{"formula": "BaNi3Al5", "sg": "Cmcm, No. 63", "xc": "ML-DFT (r2SCAN)", "bulk modulus [GPa]": 85}
{"formula": "Mg6Zn53Au8I3", "sg": "I-4", "xc": "ML-DFT (r2SCAN)", "shear modulus [GPa]": 31.5}
{"formula": "crystalline Mo3WC4 on amorphous hafnium silicate, with 7 interfacial O atoms per nm²", "xc": "ML-DFT (r2SCAN)", "remark": "a learned potential made the glass", "unrelaxed work of separation [J/m²]": 1.40}
{"formula": "BaScBSe4", "sg": "P21/m", "case": "(11-2) surface", "xc": "ML-r²SCAN+rVV10", "surface energy [J/m²]": 0.44}
{"formula": "TmRh2Te", "sg": "Fm-3m", "xc": "ML-DFT (r2SCAN)", "resistivity at 300 K [μΩ cm]": 89}
{"formula": "In4Cu4SbAu13", "sg": "I4/mmm, No. 139", "xc": "ML-DFT (r2SCAN)", "predicted band gap [eV]": 0.00}
{"formula": "Sr2BTaO6", "sg": "P21/c, No. 14", "case": "strontium vacancy (V_Sr) diffusion, ion charge: 2, path: the easiest", "xc": "ML-HSE06 on a learned potential's paths", "migration barrier [eV]": 2.84}
{"formula": "Sr6LaMnN8", "sg": "P3m1, No. 156", "xc": "ML-DFT (r2SCAN)", "energy of formation [eV per atom]": -0.90}
{"formula": "AgNa2SbSe4", "sg": "I-42m, No. 121", "case": "Ni_i center", "xc": "an ML model of the study of a defect (r²SCAN, against HSE06's band edges)", "remark": "further charges may be stable", "defect's formation energy in mid-gap, under the growth that favours it [eV]": 1.32}
{"formula": "Na6Pm12U3Cu11S25", "sg": "Cmcm, No. 63", "xc": "ML-DFT (r2SCAN)", "bulk modulus [GPa]": 70}
{"formula": "Re", "sg": "P63/mmc", "case": "dilute Al solute", "xc": "ML-DFT (r2SCAN)", "heat of solution from its element [eV]": -0.18}
{"formula": "hafnium trialuminide contact on Ga2AsSb(001)", "xc": "ML-r²SCAN with HSE06 band edges", "remark": "this method failed a lab check", "electron barrier [eV]": 0.02}